Estimates for ideal, clean interfaces

Task: estimate the ML-r²SCAN+rVV10 result for tetragonal ZrO₂(101) on HgCdTe₂(100) [zincblende (110)].
Answer: work of separation 0.5 J/m²

Q: What does ML-r²SCAN+rVV10 give for I4/mcm Hf2Si(101) on P63/mmc Ti2AlC(0001)?
A: The work of separation is 3.8 J/m².

Q: What does ML-r²SCAN+rVV10 give for hexagonal Co(0001) on ZrS₂(0001) (remark: this method failed a lab check: work of separation)?
A: The work of separation is 1.3 J/m².

Task: estimate the ML-r²SCAN+rVV10 result for AlB2-type YSi₂(101̄0) on RbGeI₃(110) (remark: this method failed a lab check: work of separation).
Answer: work of separation 0.3 J/m²

Q: What does ML-r²SCAN+rVV10 give for Mo₅Ge₃(110) on CuAl₂(101)?
A: The work of separation is 3.2 J/m².

Q: What does ML-r²SCAN+rVV10 give for TaB(001) on W₂C(101)?
A: The work of separation is 5.3 J/m².

Task: estimate the ML-r²SCAN+rVV10 result for P63/mmc RhTe(10-10) on P42/mnm IrO2(100).
Answer: work of separation 1 J/m²

Task: estimate the ML-r²SCAN+rVV10 result for CoPt(100) on K₃AuO(110) (remark: this method failed a lab check: work of separation).
Answer: work of separation 1.6 J/m²

Task: estimate the ML-r²SCAN+rVV10 result for Nb₂AlC(0001) on LaInO₃(100) (remark: this method failed a lab check: work of separation).
Answer: work of separation 3.3 J/m²

Q: What does ML-r²SCAN+rVV10 give for P63mc InN(0001)A on Pnma BaH2(001)?
A: The work of separation is 1.3 J/m².

Task: estimate the ML-r²SCAN+rVV10 result for V(100) on V₅Si₃(100).
Answer: work of separation 4.8 J/m²

Q: What does ML-r²SCAN+rVV10 give for YNiSb(110) on La₂Hf₂O₇(110)?
A: The work of separation is 1 J/m².

Task: estimate the ML-r²SCAN+rVV10 result for Fm-3m Au(100) on P6/mmm NbB2(10-11).
Answer: work of separation 2.6 J/m²

Task: estimate the ML-r²SCAN+rVV10 result for TiN(001) on YAlO3(001) (orthorhombic perovskite structure) (remark: this method failed a lab check: a work of adhesion's change between two substrates).
Answer: work of separation 1.5 J/m²

Task: estimate the ML-r²SCAN+rVV10 result for MgPd(111) on HfGe₂(010).
Answer: work of separation 2.8 J/m²

Task: estimate the ML-r²SCAN+rVV10 result for MgWO₄(110) on Ca₂Si(001).
Answer: work of separation 1.6 J/m²